HoReB4 (Cmmm); ML-estimated highest phonon frequency ω_max; 935 cm⁻¹